crystal & space group & theory & reflectivity for light of wavelength 450 nm [%] \\
\hline
orthorhombic WMoMg$_2$ & Pmm2, orthorhombic & ML-r²SCAN & 55.2 \\
monoclinic Ba$_2$Os$_2$Sn$_2$N & C2/m, monoclinic & ML-r²SCAN & 40.1 \\
Y2AgAu6 & C2/m & ML-r²SCAN & 45.6 \\
hexagonal Zr$_2$Si & P$\bar{6}$2m, hexagonal & ML-r²SCAN & 42.4 \\
La3Ir2Sb & Immm & ML-r2SCAN+rVV10 & 46.0 \\
BaCa6LaInFe & P4/mmm & ML-r2SCAN+U & 51.0 \\
orthorhombic Zr$_5$NbRu$_6$ & Immm, orthorhombic & ML-r²SCAN & 51.3 \\
cubic RhIrGaAl & F$\bar{4}$3m, cubic & ML-r²SCAN & 43.8 \\